Estimates, from a fitted model

# ML-estimated elastic stiffness c_11 [GPa]; ML-estimated thermal expansion coefficient α [10⁻⁶/K]; ML-estimated volume per atom [Å³]; ML-estimated thermal conductivity λ [W/m·K]
ScAsO<sub>4</sub> | 288 6.1 11.30 9.3
Pd<sub>0.12</sub>Si<sub>0.88</sub> | 170 9.2 17.02 15.8
Zr<sub>0.99</sub>Nb<sub>0.01</sub>C<sub>0.96</sub> | 470 7.1 13.21 35.2
V<sub>0.8</sub>Nb<sub>0.2</sub> | 229 8.0 14.71 15.5
Cs2AgLaCl6 (Fm-3m) | 44.8 23.9 32.5 0.415
Re<sub>0.59</sub>Os<sub>0.41</sub> | 662 5.3 14.35 52
Dy<sub>2</sub>Zr<sub>2</sub>O<sub>7</sub> | 313 8.7 13.15 1.94
CeRu₄S₁₂ | 192 9.4 17.06 6.5